Estimates for ideal, clean interfaces

{"compound": "Fd3̄m LiGa(100)/P3̄m1 TiSe₂(0001)", "method": "ML-predicted r²SCAN+rVV10", "ideal work of separation (W_sep) [J m-2]": 0.82}
{"compound": "I4̄2m Cu₂CdSnTe₄(001)/Pm3̄m Na₃OCl(100)", "method": "ML-predicted r²SCAN+rVV10", "ideal work of separation (W_sep) [J m-2]": 0.84}
{"compound": "Cmcm NiB(111) on Pm-3m HoHg(110)", "method": "ML-predicted r²SCAN+rVV10", "ideal work of separation (W_sep) [J m-2]": 2.84}
{"compound": "P-31c Ti3O(0001) on R-3m B(10-11)", "method": "ML-predicted r²SCAN+rVV10", "remark": "this method failed a lab check: work of separation", "ideal work of separation (W_sep) [J m-2]": 5.59}
{"compound": "Fd3̄m Mg₂GeO₄(110)/P6₃/mmc MoSe₂(0001)", "method": "ML-predicted r²SCAN+rVV10", "ideal work of separation (W_sep) [J m-2]": 0.39}
{"compound": "Ibam Ti6Ge5(010) on Pm-3n Nb3Te(100)", "method": "ML-predicted r²SCAN+rVV10", "ideal work of separation (W_sep) [J m-2]": 3.39}
{"compound": "P6₃/mmc MnSb(101̄1)/F4̄3m BeTe(110)", "method": "ML-predicted r²SCAN+rVV10", "remark": "this method failed a lab check: work of separation", "ideal work of separation (W_sep) [J m-2]": 0.75}
{"compound": "Fm3̄m Pt(100)/Pm3̄n V₃Si(110)", "method": "ML-predicted r²SCAN+rVV10", "ideal work of separation (W_sep) [J m-2]": 6.22}